Rough figures, taken from calculations and perturbed at random

monoclinic ZrO$_2$ (P2$_1$/c), migration of the Cl interstitial, +1 charge state; approximate r²SCAN (remark: The r2SCAN search in 96 sites also met a path whose top is at only about 1.2 eV); migration barrier in the (1 0 0) plane: 1.03 eV
W, migration of the H interstitial; approximate r²SCAN; energy barrier for three-dimensional migration: 0.11 eV
4H-SiC (P6$_3$mc), migration of the $\mathrm{Ge_{Si}}$–$\mathrm{V_{Si}}$ pair, neutral, unpaired electrons: 2; approximate r²SCAN; E$_m$ (along [2 1 0] and possibly other directions): 4.47 eV